# Approximate values from a learned model for real and hypothetical materials (not first-principles results)

We ran ML-r2SCAN, quasi-harmonic to first order on Pt3Au13 in P63/mcm and found that its α_V/3 at 300 K (r2SCAN) is 14.7 ×10⁻⁶ K⁻¹.

When monoclinic Al2Au5Ag2 in C2/m, #12 is calculated with ML-r2SCAN, quasi-harmonic to first order, the α_V/3 at 300 K (r2SCAN) is 17.7 ×10⁻⁶ K⁻¹.

When monoclinic InScZnS4 in C2/c, #15 is calculated with ML-r2SCAN, quasi-harmonic to first order, the α_V/3 at 300 K (r2SCAN) is 8.3 ×10⁻⁶ K⁻¹.

When tetragonal Al8Mn4Sm in I4/mmm, #139 is calculated with ML-DFT (r2SCAN), the average linear thermal expansion coefficient at 300 K is 13.1 ×10⁻⁶ K⁻¹.

When trigonal PaCrPbO6 in P312, #149 is calculated with ML-r2SCAN, quasi-harmonic to first order, the α_V/3 at 300 K (r2SCAN) is 5.0 ×10⁻⁶ K⁻¹.

When monoclinic ReVTe2O12 in P21, #4 is calculated with ML-r2SCAN, quasi-harmonic to first order, the α_V/3 at 300 K (r2SCAN) is 9.6 ×10⁻⁶ K⁻¹.

We ran ML-DFT (r2SCAN) on hexagonal Cr5Sc6Ge4 in P63/mcm, #193 and found that its average linear thermal expansion coefficient at 300 K is 12.5 ×10⁻⁶ K⁻¹.

We ran ML-r2SCAN+rVV10, quasi-harmonic to first order on rhombohedral SnCdSbAs in R3m, #160 and found that its α_V/3 at 300 K (r2SCAN) is 5.2 ×10⁻⁶ K⁻¹.